a-Hf47Se53 by ML-r2SCAN+rVV10 (remark: a learned potential made the glass) → Young's modulus of elasticity 77 GPa
Ga2GeSe (I-42d, tetragonal), substitutional phosphorus on the germanium site by ML-DD-RSH-CAM (remark: further charges may be stable) → (+/0) donor level above the valence band 1.34 eV
scandium nitride(311) surface (Fm-3m, cubic), from the bulk band edges by ML-HSE06 → ionization energy 3.54 eV
amorphous Si43Sr32Ta25 oxynitride with 37% N by ML-HSE06 (remark: a learned potential made the glass) → estimated electronic gap counting tail states 3.69 eV
magnesium orthogermanate(110) surface (I-42d, tetragonal) by ML-r²SCAN → ionization energy 7.41 eV
amorphous SiO2/HfO2 stack with an oxide layer whose cations are 75% lanthanum and 25% niobium by ML-r²SCAN (remark: a learned potential made the glass; this method failed a lab check; the HfO2 is largely crystalline) → change in threshold voltage -0.504 V
Al2MnI2Br6 (C2/m, monoclinic) by ML-r2SCAN+U and HSE06 → static relative permittivity 5.06
Al2TaSc (Cmmm, orthorhombic) by ML-r²SCAN → Drude plasma frequency 4.63 eV
Ca2OClF(116) surface (I-4m2, tetragonal) by ML-r2SCAN+rVV10 → surface energy per unit area 0.64 J/m2
Fe6Ga3Zr2C2 (R3m, rhombohedral) by ML-r²SCAN → bulk modulus 147 GPa
AlB3N4 (Cccm, orthorhombic) by ML-r²SCAN → shear modulus 162 GPa
sodium yttrium oxide (Pna2_1, orthorhombic), neutral vacancy on the oxygen sublattice, O-rich chemical potentials by ML-r²SCAN → E_form 6.55 eV